Surrogate-model predictions

Rh(111) on Si-ended Mo3Si(110) (A15 structure) by ML-estimated r2SCAN+rVV10 (remark: this method has passed no lab check, and failed one on pairs that react) -> work of separation 4.66 J/m²